Estimates for ideal, clean interfaces

Fm-3m Rh(100) on F-43m GaSb(100) | ML-predicted r2SCAN+rVV10 (remark: this method failed a lab check: work of separation) | work of separation 3.3 J/m2
P42/mnm MoO2(100) on Pnma Pd3B(110) | ML-predicted r2SCAN+rVV10 | work of separation 1.6 J/m2
film of tetragonal Nb4O5(100) on cubic ZrN(100) | ML-predicted r2SCAN+rVV10 | work of separation 3.2 J/m2
film of CrB-type TaB(010) on cubic BeS(110) | ML-predicted r2SCAN+rVV10 (remark: this method failed a lab check: work of separation) | work of separation 2 J/m2
Pmmn Cu3Ge(001) on Cmcm YGe3(001) | ML-predicted r2SCAN+rVV10 | work of separation 1.9 J/m2
La(111) on Ti5Si3(10−10) (Mn5Si3 structure) | ML-predicted r2SCAN+rVV10 (remark: this method has passed no lab check, and failed one on pairs that react) | work of separation 2.7 J/m2
film of cubic AgCl(100) on trigonal SrMg2Sb2(0001) | ML-predicted r2SCAN+rVV10 | work of separation 1 J/m2
AgMg(110) on Al2SiO5(001) (andalusite structure) | ML-predicted r2SCAN+rVV10 (remark: this method failed a lab check: a work of adhesion's change between two substrates) | work of separation 1.1 J/m2
film of cubic ScPt3(111) on TiSi2(010) [Fddd] | ML-predicted r2SCAN+rVV10 | work of separation 3.9 J/m2
film of cubic YIr2(110) on orthorhombic Au2O3(010) | ML-predicted r2SCAN+rVV10 (remark: this method failed a lab check: work of separation) | work of separation 3.9 J/m2
film of cubic SrS(100) on tetragonal GeO2(110) | ML-predicted r2SCAN+rVV10 | work of separation 0.7 J/m2
P-6m2 WC(10-10) on P-43n Ag3PO4(110) | ML-predicted r2SCAN+rVV10 (remark: this method failed a lab check: work of separation) | work of separation 1.5 J/m2
film of cubic Pd13Te3(100) on rock-salt NdSb(100) | ML-predicted r2SCAN+rVV10 | work of separation 2.3 J/m2
C2/c LiTa3O8(110) on P43212 ZnP2(001) | ML-predicted r2SCAN+rVV10 | work of separation 0.6 J/m2
Sr(111) on TaN-terminated Ta2N(11−21) | ML-predicted r2SCAN+rVV10 (remark: this method has passed no lab check, and failed one on pairs that react) | work of separation 1.8 J/m2
film of tetragonal MnIr(110) on antifluorite Na2O(110) | ML-predicted r2SCAN+rVV10 (remark: this method failed a lab check: work of separation) | work of separation 2 J/m2
film of cubic Ba3SnO(100) on orthorhombic AlInN2(010) [wurtzite (10-10)] | ML-predicted r2SCAN+rVV10 (remark: this method failed a lab check: work of separation) | work of separation 2 J/m2
P42/mnm MgF2(110) on F-43m YPtSb(110) | ML-predicted r2SCAN+rVV10 | work of separation 1.1 J/m2
film of tetragonal PtS(100) on rhombohedral RbHoSe2(0001) | ML-predicted r2SCAN+rVV10 | work of separation 0.8 J/m2
film of WC-type MoP(10-10) on hexagonal Pd2Si(0001) | ML-predicted r2SCAN+rVV10 | work of separation 2.6 J/m2
film of NiAs-type RhTe(10-10) on cubic Ni3Ge(110) | ML-predicted r2SCAN+rVV10 | work of separation 2.3 J/m2
film of scheelite-type CaZnF4(001) on perovskite KMgH3(110) | ML-predicted r2SCAN+rVV10 | work of separation 1.1 J/m2
film of cubic Ir(111) on orthorhombic Ge2ON2(110) | ML-predicted r2SCAN+rVV10 (remark: this method failed a lab check: work of separation) | work of separation 2.2 J/m2
film of L12 VIr3(110) on cubic Cu3NbSe4(100) | ML-predicted r2SCAN+rVV10 (remark: this method failed a lab check: work of separation) | work of separation 2.1 J/m2